1. In4Pd2YSr (Amm2, No. 38): ML-r²SCAN bulk modulus 70 GPa
2. Zn5Y2Si3 (P-1, No. 2): ML-r²SCAN bulk modulus 92 GPa
3. NiSr2As3 (Fmmm, No. 69): ML-r²SCAN bulk modulus 60 GPa
4. BiSr4Se2 (P4/mmm, No. 123): ML-r²SCAN bulk modulus 33.8 GPa
5. FeY2Sr3AsP5 (C2, No. 5): ML-r²SCAN+rVV10 bulk modulus 64 GPa
6. Y7NBr12 (R-3): ML-r²SCAN bulk modulus 24.9 GPa
7. Al2MgGeP4 (Pmc2_1, No. 26): ML-r²SCAN bulk modulus 80 GPa
8. Cu3Ga2VO6 (Cmcm): ML-r²SCAN+U bulk modulus 170 GPa
9. Rh5In2ZnY2 (P4/mmm, No. 123): ML-r²SCAN bulk modulus 144 GPa
10. Hf4CuN3 (R-3m, No. 166): ML-r²SCAN+rVV10 bulk modulus 217 GPa
11. GdGe23O47F (Amm2, No. 38): ML-r²SCAN bulk modulus 206 GPa
12. LiTaF6·3H2O (P6_3mc, No. 186): ML-r²SCAN+rVV10 bulk modulus 25.5 GPa